ML-r2SCAN+rVV10 with HSE06 band edges gives Pm-3m SrTl(110) on Pnma SrIn2O4(100), fit 2 (remark: this method failed a lab check) an electron barrier of -0.04 eV.
ML-r2SCAN+rVV10 with HSE06 band edges gives a film of Mo5Si3(100) [I4/mcm] on MgGeN2(010) [Pna2_1], coincidence cell 2 (remark: this method failed a lab check) an electron barrier of 1.60 eV.
ML-r2SCAN+rVV10 with HSE06 band edges gives a film of ThIr5(0001) [P6/mmm] on Cu2CdSnS4(001) [I-42m] (remark: this method failed a lab check) an electron barrier of 0.33 eV.
ML-r2SCAN+rVV10 with HSE06 band edges gives a film of YPd3(110) [Pm-3m] on Ta2O5(100) [C2/c] (remark: this method failed a lab check) an electron barrier of 0.47 eV.
ML-r2SCAN+rVV10 with HSE06 band edges gives a film of Mo2N(001) [I4_1/amd] on HfO2(100) [P4_2/nmc] (remark: this method failed a lab check) an electron barrier of 2.09 eV.
ML-r2SCAN+rVV10 with HSE06 band edges predicts that a film of MoSi2(001) [I4/mmm] on BaSnF6(11-20) [R-3] (remark: this method failed a lab check) has an electron barrier of 0.79 eV.
ML-r2SCAN+rVV10 with HSE06 band edges predicts that a film of Co2Al9(001) [P2_1/c] on GaN(10-10) [P6_3mc] (remark: this method failed a lab check) has an electron barrier of 1.04 eV.
ML-r2SCAN+rVV10 with HSE06 band edges predicts that a film of Mo3B2(100) [P4/mbm] on AlSb(100) [F-43m], coincidence cell 2 (remark: this method failed a lab check) has an electron barrier of 1.05 eV.
ML-r2SCAN+rVV10 with HSE06 band edges gives a film of VN(100) [Fm-3m] on NaCl(100) [Fm-3m] (remark: this method failed a lab check) an electron barrier of 2.40 eV.
ML-r2SCAN+rVV10 with HSE06 band edges gives a film of Nb(110) [Im-3m] on As2Te3(100) [C2/m], coincidence cell 2 (remark: this method failed a lab check) an electron barrier of 0.26 eV.
ML-r2SCAN+rVV10 with HSE06 band edges predicts that a film of Na(100) [Im-3m] on MgB7(010) [Imma] (remark: this method failed a lab check) has an electron barrier of 1.03 eV.
ML-r2SCAN+rVV10 with HSE06 band edges gives a film of NdSe(100) [Fm-3m] on CaCd2P2(10-11) [P-3m1] (remark: this method failed a lab check; 4f levels left out) an electron barrier of 0.24 eV.
ML-r2SCAN+rVV10 with HSE06 band edges gives a film of Pb(100) [Fm-3m] on RuGa2(111) [Fddd], coincidence cell 3 (remark: this method failed a lab check) an electron barrier of 0.90 eV.
ML-r2SCAN+rVV10 with HSE06 band edges predicts that a film of Ni3Sn4(001) [C2/m] on RbHoSe2(10-14) [R-3m] (remark: this method failed a lab check; 4f levels left out) has an electron barrier of 0.99 eV.
ML-r2SCAN+rVV10 with HSE06 band edges gives a film of Sb2Te(0001) [P-3m1] on HfO2(111) [P2_1/c] (remark: this method failed a lab check) an electron barrier of 2.18 eV.
ML-r2SCAN+rVV10 with HSE06 band edges predicts that a film of Bi(0001) [R-3m] on RbF(100) [Fm-3m] (remark: this method failed a lab check) has an electron barrier of 3.99 eV.